About these data: all values are estimated by a machine-learned model of the named method and are neither calculated nor measured. Some random noise has been added.

What does ML-predicted r2SCAN give for the best-site segregation energy (interface minus semiconductor interior) of an interface between LaGe (relaxed from COD 7222537) and Si(001) containing P substituting for Si (remark: an idealized interface)? -2.03 eV.
The value we adopt for the ML-predicted HSE06 neutral-pair binding energy of an extra Nb atom between lattice sites paired with interstitial Cl at nearest-neighbour distance in GeO2 (P3121) is 5.1 eV.
In the case of a single S atom replacing Si at the boundary between Si(110) and a film of WB (relaxed from COD 9008954) (remark: an idealized interface), the segregation energy (best interface site versus semiconductor bulk, negative values favour pile-up) from ML-predicted r2SCAN is -2.48 eV.
As for the HfSn (relaxed from COD 2310242)/Si(001) heterointerface hosting one Ag atom in an interstitial position (remark: an idealized interface), the interfacial dopant segregation energy with ML-predicted r2SCAN comes out at -1.9 eV.
Our ML-predicted r2SCAN estimate of the relaxed separation work for an interface holding 1.29 ML of B between Ca(111) and C-ended tungsten carbide-type WC(0001) (remark: not checked against measurements) is about 2.5 J/m².
For reference, the ML-predicted r2SCAN+rVV10 relaxed work of adhesion for the interface between Au(111) and Mo-ended MoB2(0001) (rhombohedral MoB2 structure) containing F at 0.43 monolayer coverage (remark: this method has passed no lab check, and failed one on pairs that react) is about 1.66 J/m².
Evaluating the relaxed work of separation (cost per unit area of detaching the film, with the impurity on the more favourable face) for a layer of Ru(0001) on a substrate of MoO2(100) (tugarinovite structure) with Ti at a coverage of 3/4 ML sandwiched between them (remark: not checked against measurements) with ML-predicted r2SCAN gives 3.1 J/m2.
